Values estimated by a neural network for real and hypothetical materials

compound; space group; method; remark; result
Rh3Bi5O12; R3; ML-HSE06; -; predicted band gap 2.2 eV
cubic Nb3Pt(100) grown on cubic ZrRu(110); -; ML-r2SCAN+rVV10; this method failed a lab check; work of separation 4.3 J/m²
amorphous W77Sr14Nb9; -; ML-r²SCAN; a learned potential made the glass; density 13.3 g/cm³
KNb6O15Cl; Amm2; ML-r²SCAN; -; hole mass 4 m_e
BiTiO3(210) slab; Pnma; ML-r2SCAN+U+rVV10; -; ionization energy 4.0 eV
ZrSiTe/ML BiOI junction; -; ML-r2SCAN+rVV10; -; unrelaxed work of separation 0.2 J/m²
magnesium arsenate; P-42m; ML-r²SCAN; -; electronic permittivity by r2SCAN 2.8
Fe(110)/ML WSSe (S side down) junction; -; ML-r2SCAN+rVV10 with HSE06 band edges; this method failed a lab check; electron barrier 0.6 eV
Rb2Na7Cu7S8; P1; ML-r²SCAN; -; bulk modulus 23 GPa
Mg2PdAgAu6; C2/m; ML-HSE06; -; predicted band gap 0.0 eV
RbV7O16; P1; ML-r²SCAN; -; shear modulus 31 GPa
MgRh3B2(10-12) slab; P6_222; ML-r²SCAN; -; work function 4.4 eV